Values estimated by a neural network for real and hypothetical materials:

Al13Cu16 (space group No. 217) by ML-r2SCAN => estimated band gap 0.00 eV
a-Si0.82Al0.18O1.141N0.513 by ML-r2SCAN (remark: a learned potential made the glass) => static dielectric constant 5.89
phosphorus in copper at 750 K by ML-r2SCAN => free energy of segregation to grain boundaries -0.84 eV
a-Ge21Sb40S39 by ML-r2SCAN+rVV10 (remark: a learned potential made the glass) => Young's modulus 28.5 GPa
film of Re(0001) on orthorhombic perovskite-structured LaGaO3(010) by ML-r2SCAN+rVV10 (remark: this method failed a lab check) => work of separation 2.50 J/m²
NiV5Cr4 (space group No. 123) by ML-r2SCAN => estimated band gap 0.00 eV
Ru2MnTa3 (space group No. 65) by ML-r2SCAN => bulk modulus 264 GPa
film of Ta(110) on Hf-terminated orthorhombic perovskite-structured SrHfO3(101) by ML-r2SCAN+rVV10 (remark: this method failed a lab check) => work of separation 1.98 J/m²
RhBrCl2 (space group No. 12) by ML-r2SCAN+rVV10 => mean electron mass 1.78 electron masses
CaCN2(01-12)/As2Te3(001), lattice match 2 by ML-r2SCAN+rVV10 with HSE06 band edges => valence offset (film less substrate) -0.97 eV
Rb10LiIn5Ag2I18 (space group R-3m) by ML-r2SCAN+rVV10 => hole mass 3.3 m_e
Ti(0001) on Y2Si2O7(111) (thortveitite structure) by ML-r2SCAN+rVV10 (remark: this method failed a lab check) => work of separation 2.06 J/m²
Lu2ZnNi2O6 (space group I4mm) by ML-r2SCAN+U => bulk modulus 160 GPa
amorphous 78.8HfO2-17.6Al2O3-3.5TiO2 (mol%) by ML-r2SCAN (remark: a learned potential made the glass) => static dielectric constant 16.5
(01-13) MoMn6Sc7CN10 surface (space group No. 164) by ML-RPBE => adsorption energy of Cl by RPBE -1.88 eV
ScIr3 (space group I4/mmm), (211) surface by ML-r2SCAN => work function 4.33 eV